Machine-learning estimates (not simulated directly):

When Mg₃Al₄Ga₁₁Ni₁₀ (space group No. 83) is calculated with ML-DFT (r2SCAN), the ε2 at 633 nm is 23.9. We ran ML-r2SCAN+rVV10 on As₂Pt₃S₆ (space group No. 12) and found that its total magnetic moment per atom is 0.000 μB/atom. We ran ML-DFT (r2SCAN) on Nb₂Al₇In₂Ga₅O₂₄ (space group No. 1) and found that its magnitude of the hydrostatic piezoelectric coefficient dh is 5.31 pC/N. We ran ML-DFT (r2SCAN) on amorphous W60P22Si18 (remark: a learned potential made the glass) and found that its average nearest-neighbor bond length is 2.742 Å. We ran ML-r2SCAN+rVV10 on Nb₂HgSb₂Te₆ (space group No. 12) and found that its DOS at EF with SOC is 0.288 per eV per atom. When Ba₂Mg₂CoNiBiAu₂ (space group No. 156) is calculated with ML-r2SCAN+rVV10, the spectral reflectance R(λ) at 633 nm is 49.0 %. We ran ML-DFT (r2SCAN) on CaPtAuSn2 (space group P4mm) and found that its DOS at EF with SOC is 0.393 per eV per atom. When NaCr₂₀S₃₂ (space group No. 8) is calculated with ML-DFT (r2SCAN), the maximum atomic magnetic moment μ_max is 2.84 μ_B.